According to ML-DFT (r2SCAN), Y8Ru5 (C2/m) has a cell volume per atom of 23.9 Å^3/atom.